Values estimated by a neural network for possibly hypothetical materials

Calculations on AlAu2Ba6Pd (R-3m, #166) with ML-r²SCAN yield a Poisson's ratio of 0.314.
Calculations on As4BaCa2In2 (C2/m, #12) with ML-r2SCAN+rVV10 yield a Poisson's ratio of 0.274.
Calculations on Ga5PtSr (P4/mmm, #123) with ML-r²SCAN yield a Poisson's ratio of 0.255.
Calculations on Ag2BaSn2Sr2 (R-3m, #166) with ML-r²SCAN yield a Poisson's ratio of 0.232.
With ML-r²SCAN, we obtain for Mg3Pt2V3 (Pmm2, #25) a Poisson's ratio of 0.280.
Calculations on Pd2Zn (Pnma) with ML-r²SCAN yield a Poisson's ratio of 0.351.
With ML-r²SCAN, we obtain for CdDy2GeMg2Sn2 (P4/mbm, #127) a Poisson's ratio of 0.251.
Calculations on Ga14Hf21Ni4Zn15Zr (C2/m, #12) with ML-r²SCAN yield a Poisson's ratio of 0.267.
With ML-r²SCAN, we obtain for Al4Mn2Pd25Sn6Sr3 (P4/mmm, #123) a Poisson's ratio of 0.338.
With ML-r2SCAN+U+rVV10, we obtain for C4H20GeN4O18V6 (P2/m) a Poisson's ratio of 0.279.
With ML-r²SCAN, we obtain for Au6MgPr (P63/mmc, #194) a Poisson's ratio of 0.397.
Calculations on Au7La3Rh2 (R-3m, #166) with ML-r²SCAN yield a Poisson's ratio of 0.375.
With ML-r²SCAN, we obtain for ordered Mg0.5Zn2.5Pt2 (P4/mmm, #123) a Poisson's ratio of 0.337.
Calculations on MgN4O2 (Fd-3m, #227) with ML-r²SCAN yield a Poisson's ratio of 0.354.
With ML-r²SCAN, we obtain for Ge2LaRhSi (Imm2, #44) a Poisson's ratio of 0.297.
With ML-r2SCAN+U, we obtain for Ca2AlZn6Co3F20 (I4/mmm) a Poisson's ratio of 0.344.
With ML-r²SCAN, we obtain for MnSiTa2 (Ama2, #40) a Poisson's ratio of 0.241.
Calculations on Ge10HfNi6 (C2/m, #12) with ML-r²SCAN yield a Poisson's ratio of 0.323.
Calculations on ScCu2TcO7 (Cmcm) with ML-r2SCAN+U yield a Poisson's ratio of 0.322.
Calculations on DyCuRe4NiPdO8 (P4mm) with ML-r2SCAN+U yield a Poisson's ratio of 0.328.
With ML-r²SCAN, we obtain for Fe10Pd5Ru3Si6Sr3 (Cm, #8) a Poisson's ratio of 0.299.
With ML-r²SCAN, we obtain for Mn6NiP4 (P-6m2, #187) a Poisson's ratio of 0.226.
With ML-r²SCAN, we obtain for Mg4GaSn3 (Pmm2) a Poisson's ratio of 0.382.
Calculations on Mg6O6S2Se (P3m1, #156) with ML-r²SCAN yield a Poisson's ratio of 0.275.
With ML-r²SCAN, we obtain for La3NbO7 (P-1, #2) a Poisson's ratio of 0.291.
Calculations on S2Tl2V3 (R-3m, #166) with ML-r²SCAN yield a Poisson's ratio of 0.251.
Calculations on GaGeSe (R-3m, #166) with ML-r2SCAN+rVV10 yield a Poisson's ratio of 0.237.
With ML-r²SCAN, we obtain for Fe6Nb3SnTi2 (Ama2, #40) a Poisson's ratio of 0.291.
Calculations on GaLaMn (P-62m, #189) with ML-r²SCAN yield a Poisson's ratio of 0.250.
With ML-r²SCAN, we obtain for Mg24Zr2Cr4Ni3Pd6 (I4mm) a Poisson's ratio of 0.269.
Calculations on Au7CuNiRh7 (P3m1, #156) with ML-r²SCAN yield a Poisson's ratio of 0.369.
Calculations on Ba6MoPd (R3m, #160) with ML-r2SCAN+rVV10 yield a Poisson's ratio of 0.287.